Cd2 Mn1 O6 Sn1 [R3] by ML-HSE06, of the electrons alone, at long wavelengths -> refractive index 2.27
Bi2 Fe1 Hf2 Pd1 [I-42d] by ML-r2SCAN -> refractive index 4.70
ordered In0.5Ga0.5As0.5P0.5 [R3m] by ML-r2SCAN and r2SCAN+rVV10 -> refractive index 3.38
tetragonal NiCr2O4 by ML-HSE06, on the structure from r2SCAN+U, of the electrons alone, at long wavelengths -> refractive index 2.17
C6 N6 O3 [P2_1] by ML-HSE06 -> refractive index 1.73
Cs2 F12 Ga3 Li1 [P6_3/mmc] by ML-HSE06 -> refractive index 1.448
Be1 N2 Zr1 [Pnma] by ML-HSE06 -> refractive index 2.58
Cd1 Hg2 Se3 [Imm2] by ML-r2SCAN and r2SCAN+rVV10 -> refractive index 3.29
Na2Nb2InBrO7 [C2/m] by ML-HSE06 -> refractive index 1.85
O3 Ti1 Zn1 [R-3] by ML-HSE06, on the structure from r2SCAN+U, of the electrons alone, at long wavelengths -> refractive index 2.18
Ca3 Mg1 O8 [P1] by ML-HSE06 -> refractive index 1.71
Li3 Sb1 [P6_3/mmc] by ML-HSE06 -> refractive index 2.71
ordered CuGa0.5Al0.5Te2 [I-42m] by ML-r2SCAN and r2SCAN+rVV10 -> refractive index 3.23
Fe1 P4 [P2_1/c] by ML-HSE06 -> refractive index 3.65
Bi1 K1 O8 S2 [I-4] by ML-r2SCAN -> refractive index 1.81
Ga1 In1 O3 [R32] by ML-HSE06 -> refractive index 2.00